Approximate values: calculated results with some random noise added.

The approximate HSE06+SOC prediction for the electron Schottky barrier shift ΔφBn of an amorphous Ti0.50(Si,Ge)0.50 contact on Si0.5Ge0.5 (sample 10) with S next to 3 Ti, 1 Ge and 3 Si atoms at void site 3 of the film is 0.1 eV.
For Ga for Si in plane 4 (site 1, with 4 Si as neighbours) at a contact of amorphous Ti0.50Si0.50 on Si, sample 14, we find the approximate HSE06+SOC electron Schottky barrier shift ΔφBn to be 0.7 eV.
With approximate HSE06+SOC, the electron Schottky barrier shift ΔφBn for interstitial S in the amorphous film of an a-Hf0.50Si0.50/Si contact (site 3, 1 Hf and 5 Si neighbors, sample 4) is about -0.1 eV.
The approximate HSE06+SOC data give the electron Schottky barrier shift ΔφBn for B substituting for Si on the film side of the a-Ti0.33(Si,Ge)0.67/Si0.5Ge0.5 contact (site 10, coordinated to 5 Ti, 2 Ge and 2 Si, sample 3) as about -0.1 eV.
Estimated electron Schottky barrier shift ΔφBn for Sb for Si in plane 4 (site 1, with 4 Si as neighbours) at a contact of amorphous Mo0.33Si0.67 on Si, sample 2 (approximate r2SCAN (Ansatz, on VASP's structure)): -0.70 eV.
Entry for the phosphorus dopant replacing germanium at site 6 of atomic plane 4 (coordinated by 2 Ge and 2 Si) at the interface between Si0.5Ge0.5 and amorphous Ti0.50(Si,Ge)0.50, wide sample 6: approximate HSE06+SOC electron Schottky barrier shift ΔφBn = about -0.5 eV.
We report the approximate r2SCAN (Ansatz, on VASP's structure, k points: 4) electron Schottky barrier shift ΔφBn for the S dopant occupying Si site 2 in plane 1 of an amorphous Ti0.50Si0.50 contact to Si (2 Ti and 3 Si nearest neighbors, sample 13) as 0.06 eV.
With the approximate HSE06+SOC functional, the electron Schottky barrier shift ΔφBn for Se substituting for Si in plane 1 (site 1, 4 Si neighbors) at the a-Ti0.50Si0.50/Si interface, sample 20 works out to -0.4 eV.
The short answer is that the approximate HSE06+SOC electron Schottky barrier shift ΔφBn for As for Si in plane 2 (site 4, with 4 Si as neighbours) at a contact of amorphous Pt0.50Si0.50 on Si, sample 2 is -0.51 eV.
With the approximate r2SCAN (VASP, relaxed, k points: 4) functional, the electron Schottky barrier shift ΔφBn for Al substituting for Si in plane 2 (site 2, 4 Si neighbors) at the a-Ti0.33Si0.67/Si interface, sample 4 works out to about 0.34 eV.
The approximate HSE06+SOC number for the electron Schottky barrier shift ΔφBn of the selenium dopant replacing silicon at film site 1, next to 4 Ti and 1 Si atoms, in sample 1 of an amorphous Ti0.50Si0.50 contact to silicon is -0.06 eV.
What does approximate HSE06+SOC give for the electron Schottky barrier shift ΔφBn of the Sb-for-Si substitution in layer 1 of a-Ti0.50(Si,Ge)0.50/Si0.5Ge0.5 interface sample 11 (site 2, NN: 2 Ge + 2 Si)? -0.47 eV.
We report the approximate r2SCAN (VASP, relaxed, spin orbit: False) electron Schottky barrier shift ΔφBn for the In dopant occupying Si site 4 in plane 2 of an amorphous Ti0.33Si0.67 contact to Si (1 Ti and 4 Si nearest neighbors, sample 1) as 0.1 eV.
Our approximate HSE06+SOC estimate of the electron Schottky barrier shift ΔφBn for the Ga-doped a-Ti0.50(Si,Ge)0.50/Si0.5Ge0.5 contact (wide sample 3, dopant on Si site 3 in plane 5, coordination: 1 Ge + 3 Si) is 0.30 eV.
Modelling the Se-for-Si substitution in layer 4 of a-Ti0.33(Si,Ge)0.67/Si0.5Ge0.5 interface sample 4 (site 1, NN: 1 Ge + 3 Si) with approximate r2SCAN (VASP, unrelaxed), one finds that the electron Schottky barrier shift ΔφBn is about -0.17 eV.
With approximate HSE06+SOC, the electron Schottky barrier shift ΔφBn for P substituting for Si in plane 3 (site 1, 4 Si neighbors) at the a-Ti0.33Si0.67/Si interface, sample 2 is -0.7 eV.
In this work, the electron Schottky barrier shift ΔφBn for Si0.5Ge0.5 contacted by an amorphous Ti0.50(Si,Ge)0.50 film containing phosphorus on germanium site 6 (adjacent to 7 Ti, 1 Ge and 1 Si, sample 4) at the approximate HSE06 (VASP, unrelaxed) level is 0.2 eV.
